| formula | space group | case | method | remark | result |
|---|---|---|---|---|---|
| Al2HKS4 | #14 | (010) surface | ML-DFT-r2SCAN | - | E_vac − E_VBM 5.61 eV |
| Lu2O3 | Ia-3 | interstitial Lu | ML-DFT-HSE06 | further charges may be stable | charge-state transition level (−/0) referenced to the VBM 5.47 eV |
| CsRbAuP | F-43m | - | ML-r²SCAN and r²SCAN+rVV10 | - | ion-clamped dielectric constant 6.54 |
| K2Mg3(SO4)3(OH)2·4H2O | #36 | - | ML-DFT-r2SCAN | - | conduction-band effective mass 0.53 m0 |
| YAg2Al2 | P4/nmm | - | ML-PBEsol + SOC | - | electron-phonon resistivity at 300 K 17.1 micro-ohm cm |
| AlBaO4Sm | #1 | - | ML-DFT-r2SCAN | - | high-frequency dielectric constant ε∞ (r2SCAN) 3.78 |
| Cr2Pt3Ta8Ti | #146 | - | ML-DFT-r2SCAN | - | estimated E_gap 0.00 eV |
| CaPd5 | #191 | (10-11) surface | ML-DFT-r2SCAN | - | workfunction 4.38 eV |
| ScOF | P4/nmm | interstitial F | ML-DFT-HSE06 | further charges may be stable | charge-state transition level (−/0) referenced to the VBM 1.04 eV |
| AlFeZn | #63 | (110) surface | ML-DFT-r2SCAN | - | specific surface energy 1.55 J m-2 |
| AsCl2HLa2 | #72 | sulfur at the arsenic position | an ML model of the study of a defect (r²SCAN, against HSE06's band edges) | further charges may be stable | defect formation enthalpy at mid-gap EF under the growth conditions most favourable to the defect -0.17 eV |
| CaHf2SiO7 | Cmcm | (021) surface | ML-DFT-r2SCAN | - | specific surface energy 1.25 J m-2 |
| amorphous SiO2/HfO2 stack with an oxide layer whose cations are 75% dysprosium and 25% silver | - | - | ML-DFT-r2SCAN | a learned potential made the glass; this method failed a lab check; the HfO2 is largely crystalline | threshold voltage shift ΔVth -0.685 V |
| CuHfPdS | #166 | - | ML-DFT-r2SCAN | - | modulus of rigidity 28.5 GPa |
| AlS4SrY | #11 | (101) surface, from the bulk band edges | ML-r²SCAN+rVV10 | - | E_vac − E_VBM 5.63 eV |
| P-4m2 HgCdTe2(100) [zincblende (110)] on P42/mnm MgH2(100) | - | - | ML-r²SCAN+rVV10 | this method failed a lab check | work of separation 0.45 J m-2 |
| Ga2AsP–a-Sc0.8Zr0.2O1.6 interface | - | - | ML-r²SCAN with hybrid band edges | a learned potential made the glass; this method failed a lab check | electron barrier height 1.47 eV |
| monolayer GaS on Pt3Sn(111) | - | - | ML-r²SCAN+rVV10 with HSE06 band edges | this method failed a lab check | n-type Schottky barrier 1.18 eV |
| (SiO2)0.722(Y2O3)0.183(SrO)0.095 glass | - | - | ML-DFT-HSE06 | a learned potential made the glass | estimated band gap (tail states included) 5.72 eV |
| Al10In3Pt2Rh2Y3 | #63 | - | ML-DFT-r2SCAN | - | bulk modulus B0 108 GPa |
| HfTe3 (hafnium tritelluride) | #11 | - | ML-r²SCAN+rVV10 | - | Drude plasma frequency 3.63 eV |
| WSi2 contact to CdZnTe2(110) | - | - | ML-DFT-r2SCAN | - | specific interfacial energy 2.03 J m-2 |
| monoclinic La2Si2O7(001) deposited on cubic Lu2O3(100) | - | - | ML-r²SCAN+rVV10 with HSE06 band edges | - | valence band offset ΔEv (positive if lower in Lu2O3) -0.44 eV |
| (Nb2O5)0.47(La2O3)0.41(Al2O3)0.12 glass | - | - | ML-r²SCAN+rVV10 | a learned potential made the glass | modulus of elasticity in tension 81 GPa |